{"compound": "Ba₂Sr₄Mg₃Sb₆", "space_group": "Pba2, #32", "method": "ML-r2SCAN and r2SCAN+rVV10", "εs": 15.8}